formula & functional & remark & p-SBH [eV] \\
\hline
P63/mmc AuSn(10-10) on Fm-3m MgS(100) & ML-r2SCAN+rVV10 with HSE06 band edges & this method failed a lab check & 2.05 \\
BAs (111)A [F-43m] with a NiB (111) [Cmcm] overlayer, coincidence cell 3 & ML-r2SCAN+rVV10 with HSE06 band edges & this method failed a lab check & 0.35 \\
CdTe (110) [F-43m] with an YPd$_{3}$ (110) [Pm-3m] overlayer & ML-r2SCAN+rVV10 with HSE06 band edges & this method failed a lab check & 0.99 \\
R32 Ni3Se2(11-20) on P63mc BeO(10-10) & ML-r2SCAN+rVV10 with HSE06 band edges & this method failed a lab check & 4.27 \\
Pm-3m LuMg(111) on P42/nmc ZrO2(001) & ML-r2SCAN+rVV10 with HSE06 band edges & this method failed a lab check & 4.90 \\
CaO (100) [Fm-3m] with a FeCo (110) [Pm-3m] overlayer, coincidence cell 2 & ML-r2SCAN+rVV10 with HSE06 band edges & this method failed a lab check & 2.98 \\
SrNiF$_{6}$ (10-10) [R-3m] with a Pd (110) [Fm-3m] overlayer & ML-r2SCAN+rVV10 with HSE06 band edges & this method failed a lab check & 3.41 \\
BiGaO$_{3}$ (001) [Pcca] with a Ta (111) [Im-3m] overlayer & ML-r2SCAN+rVV10 with HSE06 band edges & this method failed a lab check & 2.31 \\
ZnSe$_{2}$ (110) [Pa-3] with a Cr$_{2}$AlC (0001) [P6$_{3}$/mmc] overlayer & ML-r2SCAN+rVV10 with HSE06 band edges & this method failed a lab check & 0.74 \\
P-6m2 TaN(10-10) on Cmcm InVO4(011) & ML-r2SCAN+rVV10 with HSE06 band edges & this method failed a lab check & 3.33 \\
I4/mcm Ta5Si3(110) on Ia-3 Y2O3(110) & ML-r2SCAN+rVV10 with HSE06 band edges & this method failed a lab check & 4.45 \\
TcP$_{3}$ (100) [Pnma] with a NiSb$_{2}$ (101) [Pnnm] overlayer & ML-r2SCAN+rVV10 with HSE06 band edges & this method failed a lab check & 0.60 \\
PbS (110) [Fm-3m] with a LaB$_{6}$ (111) [Pm-3m] overlayer & ML-r2SCAN+rVV10 with HSE06 band edges & this method failed a lab check & 0.82 \\
InGaSb$_{2}$ (001) [P-4m2] [zincblende (100)] with a CoPt (001) [P4/mmm] overlayer & ML-r2SCAN+rVV10 with HSE06 band edges & this method failed a lab check & 0.03 \\
Sc$_{2}$O$_{2}$S (0001) [P6$_{3}$/mmc] with a CuAl (11-2) [C2/m] overlayer & ML-r2SCAN+rVV10 with HSE06 band edges & this method failed a lab check & 2.53 \\
TlBiTe$_{2}$ (0001) [R-3m] with a Zr (0001) [P6$_{3}$/mmc] overlayer & ML-r2SCAN+rVV10 with HSE06 band edges & this method failed a lab check & 0.60 \\
MgTiO$_{3}$ (0001) [R-3] with a WB (001) [I4$_{1}$/amd] overlayer & ML-r2SCAN+rVV10 with HSE06 band edges & this method failed a lab check & 3.87 \\
HfS$_{2}$ (0001) [P-3m1] with a Hf$_{2}$Te (001) [C2/m] overlayer & ML-r2SCAN+rVV10 with HSE06 band edges & this method failed a lab check & 1.57 \\
YVO$_{4}$ (100) [I4$_{1}$/amd] with an InTe (100) [Fm-3m] overlayer & ML-r2SCAN+rVV10 with HSE06 band edges & this method failed a lab check & 4.05 \\
MoO$_{3}$ (100) [Pnma] with an AlTi$_{4}$N$_{3}$ (0001) [P6$_{3}$/mmc] overlayer & ML-r2SCAN+rVV10 with HSE06 band edges & this method failed a lab check & 3.07 \\
R-3m As(0001) on P-3m1 TiS2(0001) & ML-r2SCAN+rVV10 with HSE06 band edges & this method failed a lab check & 0.41 \\
CeO$_{2}$ (110) [Fm-3m] with a ScAl$_{3}$ (111) [Pm-3m] overlayer & ML-r2SCAN+rVV10 with HSE06 band edges & this method failed a lab check & 2.74 \\
Fm-3m HfC(100) on Pbca ZnAs(001), fit 2 & ML-r2SCAN+rVV10 with HSE06 band edges & this method failed a lab check & 0.27 \\
Pm-3m PrCd(110) on Fm-3m Li2Se(111) & ML-r2SCAN+rVV10 with HSE06 band edges & this method failed a lab check; 4f levels left out & 2.81 \\